Approximate values from a learned model for possibly hypothetical materials (not first-principles results).

Q: What does ML-DFT-r2SCAN give for LaAu3Ga7 intermetallic in R-3c, No. 167?
A: The density of states at the Fermi energy is 0.215 per eV per atom.

Task: estimate the ML-r2SCAN+rVV10 result for La6Cd3I5 in C2/m.
Answer: density of states at the Fermi energy 0.522 per eV per atom

Task: estimate the ML-DFT-r2SCAN result for Rb3Ge2Sb3AsPd3 in P-6m2, No. 187.
Answer: density of states at the Fermi energy 0.316 per eV per atom

Task: estimate the ML-DFT-r2SCAN result for Sr2Mg7Hg2Rh5Au2 in P2.
Answer: density of states at the Fermi energy 0.348 per eV per atom

Q: What does ML-DFT-r2SCAN give for Ca2Zn7 in R-3m?
A: The density of states at the Fermi energy is 0.366 per eV per atom.

Task: estimate the ML-DFT-r2SCAN result for TiHf3C2Sb2 in P3m1, No. 156.
Answer: density of states at the Fermi energy 0.532 per eV per atom

Q: What does ML-DFT-r2SCAN give for Lu2Co3Ru intermetallic in P63/mmc, No. 194?
A: The density of states at the Fermi energy is 0.75 per eV per atom.

Task: estimate the ML-DFT-r2SCAN result for Pd5Al4 in Immm.
Answer: density of states at the Fermi energy 0.316 per eV per atom

Q: What does ML-DFT-r2SCAN give for SrZn2BiGe (strontium zinc bismuth germanide) in I4mm, No. 107?
A: The density of states at the Fermi energy is 0.233 per eV per atom.

Q: What does ML-DFT-r2SCAN give for Sr2Pd7Bi in P-4m2?
A: The density of states at the Fermi energy is 0.484 per eV per atom.

Q: What does ML-DFT-r2SCAN give for Hf2GaCo2Pd intermetallic in I4/m, No. 87?
A: The density of states at the Fermi energy is 0.455 per eV per atom.

Q: What does ML-DFT-r2SCAN give for HfAuSiAl in Pmmm?
A: The density of states at the Fermi energy is 0.324 per eV per atom.

Task: estimate the ML-DFT-r2SCAN result for Sc4PdZn3 in Im-3m.
Answer: density of states at the Fermi energy 0.665 per eV per atom

Q: What does ML-DFT-r2SCAN give for Ba4In3Si (barium indium silicide) in Pmm2, No. 25?
A: The density of states at the Fermi energy is 0.405 per eV per atom.

Task: estimate the ML-DFT-r2SCAN result for Sr2Ag4Ga3Al intermetallic in P-4m2, No. 115.
Answer: density of states at the Fermi energy 0.472 per eV per atom

Q: What does ML-DFT-r2SCAN give for MgSb (magnesium antimonide) in P63/mmc, No. 194?
A: The density of states at the Fermi energy is 0.297 per eV per atom.

Task: estimate the ML-DFT-r2SCAN result for Ti4ZnC (titanium zinc carbide) in C2/c, No. 15.
Answer: density of states at the Fermi energy 0.702 per eV per atom

Task: estimate the ML-DFT-r2SCAN result for Zn2BiSbTe4 in Cmcm.
Answer: density of states at the Fermi energy 0.125 per eV per atom

Q: What does ML-DFT-r2SCAN give for CrCu5Zn6 intermetallic in Immm, No. 71?
A: The density of states at the Fermi energy is 0.252 per eV per atom.

Q: What does ML-DFT-r2SCAN give for CaPd12Bi3 intermetallic in P4/mmm, No. 123?
A: The density of states at the Fermi energy is 0.308 per eV per atom.

Q: What does ML-DFT-r2SCAN give for CeRh2Au intermetallic in Fm-3m, No. 225?
A: The density of states at the Fermi energy is 0.71 per eV per atom.

Task: estimate the ML-DFT-r2SCAN result for Sr2ZnCoO6 (strontium zinc cobalt oxide) in I4/m, No. 87.
Answer: density of states at the Fermi energy 0.305 per eV per atom

Q: What does ML-DFT-r2SCAN give for LaZn4Al3 intermetallic in P4/mmm, No. 123?
A: The density of states at the Fermi energy is 0.255 per eV per atom.

Q: What does ML-DFT-r2SCAN give for Hf2SbSe4 in C2/m, No. 12?
A: The density of states at the Fermi energy is 0.354 per eV per atom.

Task: estimate the ML-DFT-r2SCAN result for Sr2CuMg3 intermetallic in Fmmm, No. 69.
Answer: density of states at the Fermi energy 0.73 per eV per atom

Task: estimate the ML-DFT-r2SCAN result for MgMoO in Ima2.
Answer: density of states at the Fermi energy 0.290 per eV per atom

Task: estimate the ML-DFT-r2SCAN result for Sc2Ga15In2 intermetallic in P6/mmm, No. 191.
Answer: density of states at the Fermi energy 0.387 per eV per atom

Task: estimate the ML-DFT-r2SCAN result for Zr2Fe6Co2Ge5 (zirconium iron cobalt germanide) in P1, No. 1.
Answer: density of states at the Fermi energy 0.466 per eV per atom

Task: estimate the ML-r2SCAN+rVV10 result for Ca3Ga4Te12Pt4Au in Cmm2.
Answer: density of states at the Fermi energy 0.204 per eV per atom

Task: estimate the ML-DFT-r2SCAN result for Ga3AuZn2 intermetallic in C2/c, No. 15.
Answer: density of states at the Fermi energy 0.286 per eV per atom

Task: estimate the ML-DFT-r2SCAN result for ErH2 (erbium hydride) in Fm-3m, No. 225.
Answer: density of states at the Fermi energy 0.206 per eV per atom

Task: estimate the ML-DFT-r2SCAN result for Sr5Al2Si (strontium aluminum silicide) in I4/mcm, No. 140.
Answer: density of states at the Fermi energy 0.581 per eV per atom